Wherever a method is named below, the value is a machine-learned estimate of what it would give, not a calculation or measurement. Some random noise has been added.

[ML-r2SCAN meta-GGA] The interfacial dopant segregation energy for CuTe on Si(100) with interstitial C at the interface (remark: an idealized interface) is -1.02 eV.
In the ML-r2SCAN+rVV10 description of a film of Y(0001) on HfC(001) with 11.2 Cl atoms per square nanometre at the interface (remark: this method has passed no lab check, and failed one on pairs that react), the interfacial work of separation (both surfaces relaxed, impurity retained by the one that binds it more strongly) is 0.1 J/m².
For the relaxed separation energy per unit area of Zn(0001) in contact with LaScO3(100) across an interface containing Cl at 13.9 atoms per nm² (remark: not checked against measurements), ML-r2SCAN meta-GGA yields about 0.3 J/m².
ML-HSE06 hybrid DFT binding energy (neutral defects, energy cost of separating the pair) for substitutional Ti complexed with substitutional P (Ti_Ge–P_Ge) in germanium: about 1.2 eV.
The ML-r2SCAN+rVV10 interfacial work of separation for the Ga(010)/WSi2(001) boundary decorated with 1 ML of H (remark: this method has passed no lab check, and failed one on pairs that react) is about 1.91 J/m².
For a system consisting of substitutional Al at the Mg (hcp)/Si(110) interface (remark: an idealized interface), the ML-r2SCAN meta-GGA dopant segregation energy is -1.31 eV.
Modelling RuAl(110)/SrHfO3(001) with 2.1 S atoms per square nanometre between film and substrate (remark: this method failed a lab check: a work of adhesion's change between two substrates) with ML-r2SCAN+rVV10, one finds that the separation energy per unit area (after relaxation, impurity kept on the side that minimizes the energy) is 0.95 J/m².
Note that the ML-r2SCAN+rVV10 interfacial work of separation (both surfaces relaxed, impurity retained by the one that binds it more strongly) for Ni(111) in contact with ZnAl2O4(001) across an interface containing Cl at an areal density of 4.6 nm^-2 (remark: this method failed a lab check: a work of adhesion's change between two substrates) is 0.4 J/m².
The ML-r2SCAN meta-GGA bulk-to-interface transfer energy (dopant energy at the best interface site minus that in the semiconductor) for one Li atom in an interstitial position at the buried interface of Ag (fcc)-covered Ge(100) (remark: an idealized interface) is -0.7 eV.
We report the ML-r2SCAN+rVV10 work of separation after relaxation for In(101) bonded to ZrSi2(001) with 5.5e14 B atoms per square centimetre in between (remark: this method has passed no lab check, and failed one on pairs that react) as about 1.2 J/m².
For P on the Si sublattice where Re meets Si(110) (remark: an idealized interface), the ML-r2SCAN meta-GGA segregation energy per atom (most stable interface position minus a position inside the semiconductor) is -0.88 eV.
